Estimates, from a fitted model

# ML-estimated melting point [K]; ML-estimated heat of formation [eV/atom]; ML-estimated bulk modulus B [GPa]
Fe2.7126Ga0.0274Al0.1O4 is 1700 -1.76 202
Ta<sub>10</sub>S is 2500 -0.22 206
SrIBr is 940 -2.24 25.4
I<sub>3</sub>N is 310 0.35 8.4
MgSrH<sub>4</sub> is 1000 -0.45 44.0
Ge<sub>2</sub>H<sub>2</sub>O<sub>3</sub> is 500 -1.19 17.7
Ag<sub>3</sub>As<sub>0.9</sub>Sb<sub>0.1</sub>S<sub>3</sub> is 750 -0.17 28.3
Co<sub>2</sub>W<sub>3</sub>S<sub>8</sub> is 1400 -0.72 77
Nd<sub>26</sub>Ru<sub>8</sub>Br<sub>9</sub> is 1200 -0.86 44.5
IrPRu is 1700 -0.49 258
Lu<sub>3</sub>Fe<sub>5</sub>O<sub>12</sub> is 1900 -2.56 163
LaNi (Pm-3m) is 1100 -0.26 54
TiMo6 is 2400 -0.10 236
Ga<sub>2</sub>N is 1100 -0.28 102
LaGe<sub>4</sub> is 1100 -0.44 71
Al<sub>2</sub>Co<sub>3</sub>Se<sub>2</sub> is 1300 -0.51 99